ML-DFT-r2SCAN predicts that Nb2Pt3 in I4/mmm has a single-crystal elastic constant C66 of 66.1 GPa.
ML-DFT-r2SCAN gives orthorhombic HoWO4 in Pbam a single-crystal elastic constant C66 of 74.3 GPa.
ML-DFT-r2SCAN predicts that tetragonal NbMn4Pt15 in P4/mmm has a single-crystal elastic constant C66 of 116.4 GPa.
ML-DFT-r2SCAN predicts that triclinic Ti7AuN7 in P-1 has a single-crystal elastic constant C66 of 142.0 GPa.
ML-DFT-r2SCAN predicts that LaCo2C2 in Fddd has a single-crystal elastic constant C66 of 67.9 GPa.
ML-r²SCAN+U gives CaCr4(VO4)4 in P1 a single-crystal elastic constant C66 of 76.8 GPa.
ML-r²SCAN+rVV10 gives orthorhombic TlTmSiS4 in P2_12_12_1 a single-crystal elastic constant C66 of 18.0 GPa.
ML-r²SCAN+rVV10 predicts that triclinic C24H24MnN6O4 in P-1 has a single-crystal elastic constant C66 of 8.1 GPa.
ML-DFT-r2SCAN predicts that orthorhombic SbCeO3 in Pnma has a single-crystal elastic constant C66 of 37.2 GPa.
ML-DFT-r2SCAN predicts that tetragonal Sr15YbB6P8 in I4/mcm has a single-crystal elastic constant C66 of 28.1 GPa.
ML-r²SCAN+rVV10 predicts that monoclinic Y5As4Te in C2/m has a single-crystal elastic constant C66 of 51.8 GPa.
ML-DFT-r2SCAN gives orthorhombic Sc2Zn3Ir in Fmmm a single-crystal elastic constant C66 of 53.7 GPa.